Estimates from a network trained on simulations for possibly hypothetical materials.

1. Hf2Ta4Ga9Rh9 (space group Cm, no. 8): ML-r²SCAN rms electron group velocity at EF 2.98 ×10⁵ m/s
2. Sc4MgCu2Ag (space group P-6, no. 174): ML-r²SCAN rms electron group velocity at EF 3.30 ×10⁵ m/s
3. In4GeBi (space group Pmma, no. 51): ML-r²SCAN rms electron group velocity at EF 8.7 ×10⁵ m/s
4. Pd2In3 (space group I4/mmm, no. 139): ML-r²SCAN rms electron group velocity at EF 9.8 ×10⁵ m/s
5. CaCu2Sn2 (space group P4/nmm): ML-r²SCAN rms electron group velocity at EF 8.5 ×10⁵ m/s
6. Ni3Co4Sn (space group Pmma, no. 51): ML-r²SCAN rms electron group velocity at EF 3.34 ×10⁵ m/s
7. Zr2AgSb (space group P2_1/m, no. 11): ML-r²SCAN rms electron group velocity at EF 3.54 ×10⁵ m/s
8. HoCr4Al8 (space group I4/mmm, no. 139): ML-r²SCAN rms electron group velocity at EF 3.06 ×10⁵ m/s
9. Th2Be6SiP3Ir3 (space group P4mm, no. 99): ML-r²SCAN rms electron group velocity at EF 4.93 ×10⁵ m/s
10. Co4AuGa5 (space group P4/mmm): ML-r²SCAN rms electron group velocity at EF 5.73 ×10⁵ m/s
11. Ba2CdAl7 (space group P-4m2, no. 115): ML-r²SCAN rms electron group velocity at EF 6.68 ×10⁵ m/s
12. NNiCuGa (space group R3m, no. 160): ML-r²SCAN rms electron group velocity at EF 4.65 ×10⁵ m/s
13. Sc4CuC2 (space group Cmcm, no. 63): ML-r²SCAN rms electron group velocity at EF 2.31 ×10⁵ m/s
14. LaCu3 (space group R-3m, no. 166): ML-r²SCAN rms electron group velocity at EF 3.93 ×10⁵ m/s
15. Hg2Tl6Sb (space group P-62m): ML-r²SCAN rms electron group velocity at EF 7.30 ×10⁵ m/s
16. Tb18Sc7Ni10Sb10O8 (space group Fmmm, no. 69): ML-r²SCAN rms electron group velocity at EF 2.52 ×10⁵ m/s
17. Zr3Ti2Si2Ge2 (space group P-1, no. 2): ML-r²SCAN rms electron group velocity at EF 2.93 ×10⁵ m/s
18. Cu9SiN2 (space group P4/mmm, no. 123): ML-r²SCAN rms electron group velocity at EF 6.11 ×10⁵ m/s
19. Sn2TiPd5 (space group Pbam, no. 55): ML-r²SCAN rms electron group velocity at EF 3.22 ×10⁵ m/s
20. Cu4Pt2Zn (space group C2/m, no. 12): ML-r²SCAN rms electron group velocity at EF 8.0 ×10⁵ m/s
21. FrCr5Te8 (space group C2/m): ML-r²SCAN+rVV10 rms electron group velocity at EF 2.46 ×10⁵ m/s
22. BaSi2Sb3Au3 (space group C2/m, no. 12): ML-r²SCAN rms electron group velocity at EF 4.96 ×10⁵ m/s
23. Ho3Zn3Al2 (space group P-1): ML-r²SCAN rms electron group velocity at EF 3.45 ×10⁵ m/s
24. Zn2BTa6 (space group C2/m, no. 12): ML-r²SCAN rms electron group velocity at EF 3.28 ×10⁵ m/s
25. Sc8As3PBi4 (space group R-3m): ML-r²SCAN rms electron group velocity at EF 5.34 ×10⁵ m/s
26. La2MgPd4As3 (space group P-4m2): ML-r²SCAN rms electron group velocity at EF 4.23 ×10⁵ m/s
27. CoSi4 (space group R-3m, no. 166): ML-r²SCAN rms electron group velocity at EF 8.0 ×10⁵ m/s
28. Ba2Sn2Ge2As (space group C2/m): ML-r²SCAN rms electron group velocity at EF 6.02 ×10⁵ m/s
29. Mg3Ir3CuAl2 (space group P-62m, no. 189): ML-r²SCAN rms electron group velocity at EF 7.16 ×10⁵ m/s
30. YbGa2(TaO4)2 (space group P-1): ML-r²SCAN rms electron group velocity at EF 0.88 ×10⁵ m/s
31. La16Ga28P4Ir7Pd24 (space group P1, no. 1): ML-r²SCAN rms electron group velocity at EF 3.27 ×10⁵ m/s
32. Mg2Si2Mn (space group P4/mbm, no. 127): ML-r²SCAN rms electron group velocity at EF 5.29 ×10⁵ m/s